Estimates, from a fitted model

Columns: ML-estimated band gap [eV]; ML-estimated thermal conductivity [W m⁻¹ K⁻¹]
LiY(Te₂O₅)₂ | 4.0 1.17
Sm₂W₄O₁₁ (samarium tungsten oxide) | 1.0 3.79
GaAs₀.₀₄Sb₀.₉₆ | 0.66 16.9
BaNa2Sn0.96Ge0.04S4 (space group I-42d) | 3.2 1.33
SrP₄Rh₂O₁₄ | 2.5 3.55
Cs4HgI6 | 3.3 0.355
monoclinic Eu₂B₀.₉₉Bi₁.₀₁Se₅ (space group P2₁) | 1.3 0.84
InSnSbTe | 0.14 2.52
Sr₀.₄Ba₀.₆O (strontium barium oxide) | 4.6 2.10
Cr₃TcAg₄O₁₀ (chromium technetium silver oxide) | 1.6 1.34
GaN₀.₇₉Sb₀.₂₁ | 1.0 15.3
V₀.₉Ni₀.₁S₂ (vanadium nickel sulfide) | 0.55 5.0
H₃I₄O₁₂Tl | 3.8 0.76
GaAs₀.₉₂Bi₀.₀₈ | 0.9 10.2
Ti₃Zn₃TcB₆O₂₀ | 2.4 4.83
Rb₃.₈₄Li₀.₁₆Ge₃B₆O₁₇ | 5.5 2.64
Na₃Pr₃ZnTe₇ (sodium praseodymium zinc telluride) | 1.6 0.69
trigonal CdI₁.₆Cl₀.₄ (space group P3m1) | 3.8 0.74
C10H5.94Na0.06O6 | 3.1 3.92
In₀.₃Ga₀.₇NO₀.₀₅ | 2.4 22.9
Pt(CN)₂ | 3.3 7.0
Li₂In₇AgSnS₁₄ | 2.0 1.36
NI | 2.1 2.59
SbSeCl | 2.0 1.10
Zn₀.₈₃Al₀.₁₇S (zinc aluminum sulfide) | 3.7 4.84
Ge0.75Si0.25As | 1.0 7.8
LaMoN₃ (lanthanum molybdenum nitride) | 1.1 7.6
AgIn3S5 | 1.8 1.72
Cs5InSe4 | 2.8 0.51
Sr₂BiPO₆ | 3.5 1.24
LiSb0.95As0.05S2 | 1.4 1.50
Si₀.₃Ge₂.₇N₄ | 3.5 20.1